Properties predicted by machine learning for real and hypothetical materials (not first-principles results):

cubic La₂Hf₂O₇(110) on top of rhombohedral MoS₂(0001)
functional: ML-r²SCAN+rVV10 with HSE06 band edges
valence band offset ΔEv (positive if lower in MoS₂): -0.92 eV

a-Ge₀.₂₈As₀.₀₇Te₀.₆₅
functional: ML-r²SCAN+rVV10
remark: a learned potential made the glass
formation energy: 0.07 eV per atom

Mg2 Pd1 Rh1 Sr2 Zr2 (Cmcm, #63)
functional: ML-r2SCAN meta-GGA
αV/3 at room temperature: 12.9 10⁻⁶/K

Co4 Ga1 Se8 (Pmm2, #25), (211)-oriented surface
functional: ML-r²SCAN+rVV10
vacuum work function: 5.36 eV

a-La₀.₉₈Cl₀.₀₂ (density 2.286 g/cm³)
functional: ML-r²SCAN+rVV10
remark: a learned potential made the glass
formation energy: 0.03 eV per atom

I4/mcm AgAuF4(100) on Pm-3m BaSnO3(100)
functional: ML-r²SCAN+rVV10
remark: this method failed a lab check
work per unit area to separate the interface into two free surfaces: 1.05 J m⁻²

BiAlO₃/KNbO₃ heterostructure on a (001) LaAl₀.₇₅In₀.₂₅O₃ substrate
functional: an ML model of a dielectric-dependent hybrid with spin–orbit coupling
remark: this method failed a lab check
conduction band offset ΔEc (positive if lower in BiAlO₃): -0.47 eV

Rb2NaCrF6 (Fm-3m), (111) surface
functional: ML-r²SCAN+U
IP: 4.23 eV

In₀.₇₅Ga₀.₂₅As₀.₈₁₂₅Sb₀.₁₈₇₅/In₀.₁₂₅Al₀.₁₂₅Ga₀.₇₅Sb heterostructure on a (001) GaSb substrate
functional: ML-HSE06 with spin–orbit coupling
remark: this method failed a lab check
valence band offset ΔEv (positive if lower in In₀.₁₂₅Al₀.₁₂₅Ga₀.₇₅Sb): -0.37 eV

R-3m GeSb2Te4(0001) on I41/a CaWO4(112)
functional: ML-r²SCAN+rVV10 with HSE06 band edges
valence band offset ΔEv (positive if lower in CaWO₄): 3.74 eV

Br4 Cs2 F2 Nb1 (C2/m, #12), (100)-oriented surface, from the bulk band edges
functional: ML-HSE06 hybrid DFT
IP: 5.63 eV

Pt3Sn(111) on NaCl(110) (rock salt structure)
functional: ML-r²SCAN+rVV10
remark: this method failed a lab check
reversible work per unit area to separate the interface into two free surfaces: 0.53 J m⁻²

Hf1 K3 Sc3 Se8 (R3̄m, #166)
functional: ML-r²SCAN+rVV10
electron effective mass: 0.75 m_e

amorphous S87Ta7Sr6 oxynitride with 18% N
functional: an ML model of a learned potential
density: 3.41 g/cm³

ZnBe4Te5 (I-4)
functional: ML-r2SCAN meta-GGA
optical dielectric constant calculated with r2SCAN: 7.03

RuAl(110)/LiF(001) (rock salt type)
functional: ML-r²SCAN+rVV10
remark: this method failed a lab check
reversible work per unit area to separate the interface into two free surfaces: 0.36 J m⁻²

a-Ti₀.₅₇Hf₀.₃₈Ta₀.₀₅O₂.₀₂₅
functional: ML-r²SCAN with HSE06's shift
remark: a learned potential made the glass; this method failed a lab check
predicted Tauc optical gap: 4.15 eV

sinoite (disilicon dinitride oxide), nitrogen vacancy defect
functional: ML-r²SCAN with HSE06 band edges
remark: further charges may be stable
donor level (0/+1) above Ev: 2.97 eV

Al0.375Ga0.625As0.4375Sb0.5625/In0.625Al0.375As0.875Sb0.125 on InAs(001)
functional: ML-HSE06 with spin–orbit coupling
remark: this method failed a lab check
conduction band offset ΔEc (positive if lower in Al₀.₃₇₅Ga₀.₆₂₅As₀.₄₃₇₅Sb₀.₅₆₂₅): -0.42 eV

Si₀.₅₉₃₇₅Ge₀.₄₀₆₂₅/AlAs₀.₈₇₅P₀.₁₂₅ heterostructure on a (001) Si substrate
functional: ML-HSE06 with spin–orbit coupling
remark: this method failed a lab check
conduction band offset ΔEc (positive if lower in Si₀.₅₉₃₇₅Ge₀.₄₀₆₂₅): -0.04 eV

zinc-blende magnesium telluride, (110)-oriented surface
functional: ML-r²SCAN+rVV10
IP: 6.11 eV

RhZnAl2 (P63/mmc)
functional: ML-r2SCAN meta-GGA
modulus of rigidity: 63 GPa

RuMo2Se4 (P-1), At on Se's site
functional: ML-r²SCAN with HSE06 band edges
remark: further charges may be stable
donor level (0/+1) above Ev: 0.90 eV

monolayer arsenene supported on HfSiS
functional: ML-r²SCAN+rVV10 with HSE06 band edges
remark: this method failed a lab check
n-type Schottky barrier: 1.19 eV

F6 H1 Pt1 (C2/m, #12)
functional: ML-r²SCAN+rVV10
electron effective mass: 14.8 m_e

Na1 O9 P3 Pb1 (R3m, #160), neutral sodium vacancy defect, Na-rich
functional: ML-r2SCAN meta-GGA
defect formation enthalpy ΔHf: 5.75 eV

Cl12 K2 Lu1 Sr2 Y1 (Imm2, #44)
functional: ML-r²SCAN+rVV10
electron effective mass: 4.4 m_e

tetragonal HfO₂(101)/rhombohedral GeSb₂Te₄(0001) interface
functional: ML-r²SCAN+rVV10
remark: this method failed a lab check
work per unit area to separate the interface into two free surfaces: 0.37 J m⁻²

glassy (Nb₂O₅)₀.₃₆₃(Bi₂O₃)₀.₂₉₂(La₂O₃)₀.₁₁₅(ZnO)₀.₂₃
functional: ML-r²SCAN with HSE06's shift
remark: a learned potential made the glass; this method failed a lab check
predicted Tauc optical gap: 3.84 eV

a-Ga₀.₆₁Zn₀.₂₁W₀.₁₈O₁.₆₆₅
functional: ML-r2SCAN meta-GGA
remark: a learned potential made the glass
εs: 11.2

thallic iodate (R3̄, #148)
functional: ML-r²SCAN+rVV10
electron effective mass: 1.22 m_e

Ba1 Sc2 Te4 (Pnma, #62)
functional: ML-r2SCAN meta-GGA
predicted band gap: 0.72 eV